Surrogate-model predictions

## polar orthorhombic hafnia (space group Pca2₁), Be–F complex (Be(Hf)–F(O))
ML-HSE results
remark: shallow levels aren't counted
transition level (1+/1-) above E_v: 1.17 eV